Estimates, from a fitted model

Columns: ML-estimated fundamental band gap [eV]; ML-estimated volume per atom V₀ [Å³ per atom]
BiP3(CuO4)3 2.56 11.72
K<sub>2</sub>GeSeS<sub>2</sub> 2.72 28.9
B<sub>0.25</sub>C<sub>0.75</sub>N 4.76 11.22
Cs<sub>2</sub>CuI<sub>2</sub>Br<sub>2</sub> 1.71 40.2
V<sub>5</sub>Sc<sub>3</sub>Fe<sub>2</sub>O<sub>20</sub> 2.09 13.35
As0.2P0.8 0.28 20.0
Li<sub>2</sub>Pb<sub>0.1</sub>Pd<sub>0.9</sub>O<sub>2</sub> 1.59 10.48
Fe<sub>2</sub>NdP<sub>3</sub>O<sub>12</sub> 2.65 12.20
SrCe<sub>0.13</sub>Ti<sub>0.87</sub>O<sub>3</sub> 3.25 12.25
K<sub>2</sub>Ga<sub>2</sub>Te<sub>5</sub>Hg 1.35 32.6
Ba<sub>0.82</sub>Eu<sub>0.18</sub>ZrO<sub>3</sub> 3.53 14.76
Fe(NCO)<sub>2</sub> 3.38 13.02
NbTlLa<sub>2</sub>O<sub>6</sub> 3.32 15.85
AgYSiO<sub>4</sub> (#14) 4.04 12.92
RbNa0.06Ag2.94S2 1.30 23.3
Ba<sub>0.999</sub>Sc<sub>0.001</sub>ClI 5.95 34.9
AgLaSSrTe<sub>2</sub> 1.83 28.9
Mg<sub>2.51</sub>Be<sub>0.49</sub>Sb<sub>2</sub> 0.81 25.0
Cs0.05K0.95H (Fm-3m) 5.03 24.1
CsCd0.25Hg0.75AsS3 2.39 28.7
Cs<sub>0.6</sub>Rb<sub>1.4</sub>NaVCl<sub>6</sub> 2.51 27.5
NiPbS3 0.71 20.1
La2Co2S2O3 1.49 15.94
Sr<sub>3</sub>MgTa<sub>2</sub>O<sub>9</sub> (strontium magnesium tantalate) 4.49 12.82
CsBiTe2 0.54 40.3
RbCl<sub>0.4</sub>F<sub>0.6</sub> 8.63 27.4
Cs0.3Li1.7CuW2O8 (P-1) 2.61 11.55
CsErO<sub>2</sub> 4.74 18.17
CsGdSe<sub>2</sub> 3.07 32.8
SnS<sub>0.15</sub>Te<sub>0.85</sub> 0.29 30.7
NLi<sub>4</sub>FO<sub>4</sub> (#88) 5.01 9.34
Sr<sub>4</sub>Nb<sub>3</sub>F<sub>23</sub> 6.17 13.49